Estimated by a model fitted to DFT

monoclinic HfO2 (space group P21/c), complex of a Mn_Hf substitution and a vacant O site; ML-HSE06; binding energy when E_F lies at the conduction band's bottom 0.4 eV
4H-SiC, Al_C-Bi_Si complex; ML-HSE06; pair binding energy at total charge -2 -0.07 eV
m-ZrO2, yttrium at a zirconium site beside indium in place of one zirconium atom; ML-estimated HSE06; binding energy (positive if they attract) (In_Zr(0) + Y_Zr(0) → In_Zr–Y_Zr(0)) 1.16 eV
HfZrO4 (space group Pc), Mg on the Zr site beside Cd in place of one Hf atom, an ordered alloy; estimated HSE06 (remark: shallow levels aren't counted); -1/-2 transition level relative to the CBM (downward) 4.22 eV
α-quartz SiO2, Ca_Si-Re_Si complex; ML-HSE06 (remark: shallow levels aren't counted); +1/0 level, VBM-referenced 2.16 eV